Rough figures, taken from calculations and perturbed at random.

In approximate r2SCAN, the Ea for diffusion associated with diffusion of Cu-site W via Cu vacancies in Cu is 2.21 eV.
Here the Ea for diffusion for diffusion of W-site Ge via W vacancies in W is given by approximate r2SCAN as about 5.59 eV.
For Si migration by the vacancy mechanism in Pt (Fm-3m, fcc, on Pt's site, paired with a vacancy of Pt) (remark: The final single points moved r2SCAN's barrier by -0.10 eV, so it depends on the k-points, or on which electronic state a run finds), the approximate r2SCAN Ea for diffusion is about 0.78 eV.
Based on approximate r2SCAN, the Ea for diffusion for diffusion of Au-site Zn via Au vacancies in Au is estimated at 0.79 eV.
For diffusion of Mo-site Pd via Mo vacancies in Mo, we find the approximate r2SCAN Ea for diffusion to be 4.07 eV.
Question: For diffusion of Co-site Zn via Co vacancies in hcp Co, what is the Ea for diffusion in approximate r2SCAN? Answer: 2.5 eV.
The entry for diffusion of Al-site Pt via Al vacancies in Al records the approximate r2SCAN Ea for diffusion as about 1.20 eV.
If you need the Ea for diffusion for diffusion of W-site Mn via W vacancies in W, approximate r2SCAN gives 5.89 eV.
Method: approximate r2SCAN; property: Ea for diffusion; structure: diffusion of Ti-site Cr via Ti vacancies in hcp Ti; value: about 2.93 eV.
Here the Ea for diffusion for diffusion of Pt-site Ru via Pt vacancies in Pt (remark: The final single points moved r2SCAN's barrier by -0.27 eV, so it depends on the k-points, or on which electronic state a run finds) is given by approximate r2SCAN as 2.46 eV.
